# Properties predicted by machine learning for known or invented materials (not simulated directly)

- KLiF3 in Pnma, (100) surface: ML-r2SCAN meta-GGA surface energy 0.38 J/m2
- Sr4Ca4CePuO12 in R-3c: ML-r2SCAN meta-GGA (remark: without LO-TO splitting) highest zone-center phonon 596 cm-1
- melt-quenched amorphous Y0.5Pb0.44Mg0.06O1.25: ML-r²SCAN with HSE06's shift (remark: a learned potential made the glass; this method failed a lab check) predicted Tauc gap 2.88 eV
- Al impurity in W at T = 750 K: ML-r2SCAN meta-GGA free energy of segregation to grain boundaries -0.54 eV
- ThTl3As10ClO28 in No. 12, interstitial thorium (Th_i) diffusion, ion charge: 2, path: the easiest: ML-r²SCAN on a learned potential's paths migration barrier 2.36 eV
- Bi8SiF6 in P422: ML-r2SCAN meta-GGA hole mass 0.77 m_e
- melt-quenched amorphous Ga17Ge18Se6Te59: ML-r²SCAN+rVV10 (remark: a learned potential made the glass) formation energy -0.12 eV/atom
- Ta-terminated Ta2N(10−11) (ε-Fe2N structure)–W(110) interface: ML-r²SCAN+rVV10 (remark: this method failed a lab check) work of separation 5.20 J/m²
- OsO2/6H-SiC(0001): ML-r2SCAN meta-GGA interface energy -3.22 J/m²
- Tl2MoO6 in No. 14: ML-r2SCAN meta-GGA formation energy -1.32 eV/atom
- β-Ga2O3/β-Al1.25In0.5Ga0.25O3 on β-AlGaO3(−201): an ML model of a dielectric-dependent hybrid with spin–orbit coupling (remark: this method failed a lab check) hole barrier from the first layer into the second -0.17 eV
- NiSi2(110) deposited on Pd3P2S8(0001): ML-r²SCAN+rVV10 (remark: this method failed a lab check) work of separation 0.26 J/m²
- Mg2GeS4 in No. 227: ML-r2SCAN meta-GGA mean linear thermal expansion at 300 K 10.4 ppm/K
- BaLaAl3O7 in No. 35: ML-r²SCAN, quasi-harmonic to first order mean linear thermal expansion at 300 K by r2SCAN 6.6 10⁻⁶/K
- (10-13) InSbSeS2 surface in No. 156: ML-r²SCAN+rVV10 surface energy 0.39 J/m2
- ScNi2 in Cmcm, Ni migration by the vacancy mechanism, path: the easiest: ML-r²SCAN on a learned potential's paths migration barrier 0.87 eV
- bilayer PbBi2Se4: ML-r²SCAN+rVV10 (remark: this method failed a lab check) work of separation 0.294 J/m²
- KNbO3/PbSnO3 on BaTiO3(001): an ML model of a dielectric-dependent hybrid with spin–orbit coupling (remark: this method failed a lab check) hole barrier from the first layer into the second -0.39 eV
- monolayer α-In2Se3 (tetrahedral In down) on Cu(110): ML-r²SCAN+rVV10 unrelaxed work of separation 0.92 J/m²
- Rb3In2I5 in No. 12: ML-r²SCAN+rVV10 electron effective mass 0.61 m_e
- (10-11) La2Pd5Au12 surface in No. 166: ML-BEEF-vdW, on RPBE's structures adsorption energy of H by BEEF-vdW -0.17 eV
- rubidium cadmium trichloride in No. 62: ML-r²SCAN+rVV10 formation energy -1.81 eV/atom
- interface between crystalline CrTl and a-ZrO2: ML-r2SCAN meta-GGA (remark: a learned potential made the glass) unrelaxed work of separation 1.02 J/m²
- amorphous Ti58C36Nb6 oxide: ML-r2SCAN meta-GGA (remark: a learned potential made the glass) static dielectric constant 17.5